Estimates, from a fitted model

Li2ThF6 (space group P321) has a room-temperature ML-estimated formation enthalpy of -3.86 eV/atom.